HoMoN2 (#62)
functional: ML-DFT-r2SCAN
rigidity modulus: 155 GPa

a-Ge25Sb14Se43Te18
functional: ML-r2SCAN+D3
remark: a learned potential made the glass
form. energy: -0.11 eV/atom

Ca3SeS2 (#164), N_S defect
functional: ML-r2SCAN with HSE06 band edges
remark: further charges may be stable
(−1/0) charge transition level above the VBM: 1.03 eV

Zr6Si7 (#11)
functional: ML-DFT-r2SCAN
ωp: 2.46 eV

film of Ni(111) on rock salt-structured ZrC(110)
functional: ML-r2SCAN+rVV10
remark: this method failed a lab check
interfacial work of separation: 4.32 J/m^2

SrSiTeS6 (#149)
functional: ML-DFT-r2SCAN
isotopically pure average lattice thermal conductivity at 300 K (r2SCAN, BTE): 2.82 W/m·K

Sc2Ag2In (#127)
functional: ML-DFT-r2SCAN
E_form: -0.34 eV/atom

bilayer FeNi2Te2
functional: ML-r2SCAN+rVV10
remark: this method failed a lab check
work of adhesion: 0.393 J/m^2

PdTe2–Sb2Te3 monolayer interface
functional: ML-r2SCAN+rVV10
work of adhesion W_adh for rigid separation: 0.32 J/m^2

Sr3Ga2P4 (#15), vanadium atom occupying a gallium lattice site
functional: an ML model of the study of a defect (r2SCAN, against HSE06's band edges)
remark: further charges may be stable
defect formation energy E_f (EF at midgap, most favorable chemical potentials): 0.74 eV

O3Mn(211) surface (#223)
functional: ML-r2SCAN+rVV10
E_vac − EF: 6.64 eV

Ta2MoC2 (Immm)
functional: ML-DFT-r2SCAN
estimated VBM–CBM gap: 0.00 eV